Estimates for ideal, clean interfaces

| Crystal | Theory | Remark | Work of separation [J/m²] |
|---|---|---|---|
| C2/c Ta6S(001) on Fm-3m NaI(110) | surrogate r2SCAN+rVV10 | this method failed a lab check: work of separation | 0.68 |
| tetragonal MoO2 (001)/bcc Na (111) junction | surrogate r2SCAN+rVV10 | - | 1.36 |